Output of a DFT surrogate (not first-principles results):

Formula	Space group	Functional	Result
tetragonal Zr$_8$Co$_4$Si$_7$Mo$_6$C$_{10}$	I4/mmm	ML-r²SCAN	cohesive energy 6.54 eV/atom
F-43m ZnS(110) on Fd-3m Si(100), fit 2	-	ML-r²SCAN+rVV10 with HSE06 band edges	conduction offset (film less substrate) 0.64 eV
orthorhombic MgTi$_6$Sn$_5$PbW$_3$	Immm	ML-r²SCAN	interband ε2 (5 eV) 12.2
SrTiTa2O8	C2/m	ML-r²SCAN	total infrared intensity 16305 km/mol